Predictions of a model fitted to DFT (not calculations)

With ML-r2SCAN+rVV10, we obtain for Ta(110) on top of Mo<sub>2</sub>N(001) (anti-anatase structure) an interlayer distance at the interface of 2.11 Å.
Calculations on MgCu7Sn2P2 (C2) with ML-r2SCAN yield an E<sub>coh</sub> of 3.61 eV/atom.
With ML-r2SCAN, we obtain for V<sub>4</sub>Ir<sub>5</sub>In (P4/mmm, no. 123) a smallest principal value of unscreened ħω_p of 3.60 eV.
Calculations on Sr<sub>2</sub>ZnSiSe<sub>5</sub> (Cmc2<sub>1</sub>, no. 36) with ML-r2SCAN+rVV10 yield a density of 4.85 g cm⁻³.
Calculations on SrPdCl<sub>6</sub> (R-3m, no. 166) with ML-r2SCAN+rVV10 shifted to the HSE06 gap yield a birefringence Δn at 589 nm of 0.37.
With ML-r2SCAN, we obtain for LiMg<sub>5</sub>Ti<sub>3</sub> (I4/mmm, no. 139) a 633 nm reflectance of 63.6 %.
With ML-HSE06, we obtain for a Ga-on-Pd antisite in PdGa<sub>6</sub>Ge<sub>2</sub>O<sub>9</sub> (Fm-3m, no. 225) (remark: further charges may be stable) a (+1/0) level's depth below the conduction band minimum of 1.01 eV.
With ML-r2SCAN+rVV10, we obtain for CrS<sub>6</sub>N<sub>2</sub>H<sub>4</sub>Br<sub>2</sub> (P2<sub>1</sub>, no. 4) a Pugh's ductility index (B/G) of 2.02.
With ML-r2SCAN, we obtain for Be3Zn15Cd2Se20 (P-4) an electron polaron coupling constant α of 0.42.
With ML-r2SCAN, we obtain for AgPd<sub>3</sub> (Cmmm, no. 65) an average volume per atom of 15.5 Å^3/atom.
Calculations on Sr<sub>3</sub>In<sub>2</sub>B<sub>4</sub>C<sub>6</sub> (I4mm, no. 107) with ML-r2SCAN yield a density of states at the Fermi level of 0.121 per eV per atom.
Calculations on BaLa2Sb2Pt18 (P1) with ML-r2SCAN yield a cohesive energy including spin-orbit coupling of 5.27 eV/atom.